At the ML-DFT-r2SCAN level, amorphous Sb80Ta15Al5 oxynitride with 19% N (remark: a learned potential made the glass) shows a formation energy E_f of -1.7 eV per atom.
According to ML-r²SCAN+D3, amorphous Ge41Si5Sb4Se41Te9 (remark: a learned potential made the glass) has a formation energy E_f of -0.1 eV per atom.
According to ML-r²SCAN+D3, amorphous Ga42Si24S34 (remark: a learned potential made the glass) has a formation energy E_f of -0.4 eV per atom.
At the ML-DFT-r2SCAN level, amorphous Al51Si30La19 oxynitride with 18% N (remark: a learned potential made the glass) shows a formation energy E_f of -2.8 eV per atom.
At the ML-DFT-r2SCAN level, melt-quenched amorphous 53.4SiO2-22.6Al2O3-14.4Ta2O5-9.6TiO2 (mol%) (remark: a learned potential made the glass) shows a formation energy E_f of -3.0 eV per atom.
At the ML-DFT-r2SCAN level, melt-quenched amorphous Si0.42Y0.4La0.18O0.946N0.509 (remark: a learned potential made the glass) shows a formation energy E_f of -2.7 eV per atom.
According to ML-r²SCAN+D3, melt-quenched amorphous Si19As32Sb5S44 (remark: a learned potential made the glass) has a formation energy E_f of -0.3 eV per atom.
According to ML-r²SCAN+D3, melt-quenched amorphous Si33S67 (remark: a learned potential made the glass) has a formation energy E_f of -0.6 eV per atom.
According to ML-DFT-r2SCAN, melt-quenched amorphous 50TiO2-33.7SiO2-16.3La2O3 (mol%) (remark: a learned potential made the glass) has a formation energy E_f of -3.2 eV per atom.
According to ML-r²SCAN+D3, amorphous Ge40Si17Se31Te12 (remark: a learned potential made the glass) has a formation energy E_f of 0.0 eV per atom.
According to ML-DFT-r2SCAN, melt-quenched amorphous 61.8SiO2-33.5MgO-4.7Ta2O5 (mol%) (remark: a learned potential made the glass) has a formation energy E_f of -2.9 eV per atom.
According to ML-DFT-r2SCAN, melt-quenched amorphous Si0.91Mg0.09O1.535N0.25 (remark: a learned potential made the glass) has a formation energy E_f of -2.6 eV per atom.
According to ML-DFT-r2SCAN, melt-quenched amorphous Si0.41La0.36Y0.23O1.057N0.432 (remark: a learned potential made the glass) has a formation energy E_f of -2.8 eV per atom.
According to ML-r²SCAN+D3, melt-quenched amorphous Ge51Te49 (remark: a learned potential made the glass) has a formation energy E_f of 0.0 eV per atom.
According to ML-r²SCAN+D3, melt-quenched amorphous Ge19Sb10Se71 (remark: a learned potential made the glass) has a formation energy E_f of -0.1 eV per atom.
According to ML-DFT-r2SCAN, melt-quenched amorphous 54SiO2-46MgO (mol%) (remark: a learned potential made the glass) has a formation energy E_f of -2.9 eV per atom.